Ti3Ru4Sb2 (P-4m2), (115) surface by ML-RPBE => adsorption energy of H by RPBE -0.76 eV
P-3m1 Co2AlSi2(0001) on P63/mmc InGaO3(0001) by ML-r²SCAN+rVV10 with HSE06 band edges (remark: this method failed a lab check) => electron barrier -0.31 eV
Sn7MgBa8O16 (P21/c, No. 14) by an ML model of an optimally tuned hybrid with spin-orbit coupling => estimated band gap 2.53 eV
BeSnAs2 (I-42d), Be and Sn on each other's sites, charge: 0 by ML-r²SCAN+rVV10 => energy to exchange two nearby atoms 1.01 eV
P4/nmm TaMoN(001) on I-42d CuAlTe2(001) by ML-r²SCAN+rVV10 with HSE06 band edges (remark: this method failed a lab check) => electron barrier 1.51 eV
La0.5Y0.5Al0.5In0.5O3–SrZr0.25Ti0.75O3 heterointerface on SrHfO3(001) by an ML model of a dielectric-dependent hybrid + SOC (remark: this method failed a lab check) => hole barrier from the first layer into the second -0.33 eV
amorphous WTiNbOx (W:Ti:Nb = 57:34:9) by ML-r²SCAN+rVV10 (remark: a learned potential made the glass) => density 4.94 g/cm³
FeCoSi2 (Fm-3m), (110) surface by ML-r²SCAN => surface energy 1.31 J/m²